At the ML model of a learned potential level, a-Ge31.1La6.8O40.9N21.1 shows a density of 4.54 g/cm³.
At the ML model of a learned potential level, a-Ga32.6Sr9.2O58.2 shows a density of 4.22 g/cm³.
According to an ML model of a learned potential, amorphous Si93Al7 oxynitride with 23% N has a density of 2.48 g/cm³.
At the ML model of a learned potential level, a-Si26.7Sc8O65.3 shows a density of 2.44 g/cm³.
At the ML model of a learned potential level, amorphous As11Ge10Te79 shows a density of 5.50 g/cm³.
At the ML model of a learned potential level, a-GaGeSbTe (atomic ratio Ga:Ge:Sb:Te = 6:7:8:79) shows a density of 5.67 g/cm³.
At the ML model of a learned potential level, a-Si18.4Ti10.1Ta6.3O50.2N15 shows a density of 3.89 g/cm³.
At the ML model of a learned potential level, a-Si31.4La4.7O51.7N12.1 shows a density of 2.99 g/cm³.
At the ML model of a learned potential level, amorphous As52Al42Ta6 oxide shows a density of 3.54 g/cm³.
At the ML model of a learned potential level, a-Si31.4Y6O44.5N18.2 shows a density of 2.99 g/cm³.
At the ML model of a learned potential level, amorphous Si49Sc44Y7 oxide shows a density of 3.11 g/cm³.
According to an ML model of a learned potential, a-GaGeSbSeS (atomic ratio Ga:Ge:Sb:Se:S = 6:4:31:28:31) has a density of 4.51 g/cm³.
At the ML model of a learned potential level, a-GeSiTeSe (atomic ratio Ge:Si:Te:Se = 39:4:21:36) shows a density of 4.70 g/cm³.
At the ML model of a learned potential level, a-AsSbTeSe (atomic ratio As:Sb:Te:Se = 21:18:26:35) shows a density of 5.12 g/cm³.
At the ML model of a learned potential level, amorphous Sc45Ge43Y12 oxynitride with 29% N shows a density of 4.21 g/cm³.
According to an ML model of a learned potential, a-Ta14.9Ti6.7Al5.7Ge4.5O68.2 has a density of 5.27 g/cm³.
At the ML model of a learned potential level, a-Si27.5Y6.2Al2.9O52.6N10.8 shows a density of 2.94 g/cm³.
At the ML model of a learned potential level, a-Al15.7Si13.4Y8.2O62.7 shows a density of 3.20 g/cm³.
At the ML model of a learned potential level, a-GeSiS (atomic ratio Ge:Si:S = 5:19:76) shows a density of 1.79 g/cm³.
At the ML model of a learned potential level, amorphous Sb61Al35Sc4 oxide shows a density of 4.12 g/cm³.
According to an ML model of a learned potential, a-SiSbSeS (atomic ratio Si:Sb:Se:S = 6:61:25:8) has a density of 5.28 g/cm³.
At the ML model of a learned potential level, amorphous Ge30Ga11Se59 shows a density of 4.52 g/cm³.
At the ML model of a learned potential level, a-GeSbS (atomic ratio Ge:Sb:S = 17:63:20) shows a density of 5.33 g/cm³.
At the ML model of a learned potential level, amorphous Al67Ta33 oxide shows a density of 4.91 g/cm³.